Estimates, from a fitted model

Columns: ML-estimated enthalpy of formation from the elements [eV/at.]; ML-estimated total thermal conductivity [W/(m K)]; ML-estimated Debye temperature θ_D [K]
Li2SeO3 -1.77 2.01 389
Tl2Fe3Te4 -0.21 1.26 143
MgN6 0.21 5.2 390
RbAuI4 -0.63 0.438 97.8
Cs2Se (space group Pnma, orthorhombic) -1.32 0.68 113
RbP3 -0.33 1.89 187
Cl4Os -0.57 2.61 147
AgSb2 0.01 16.6 178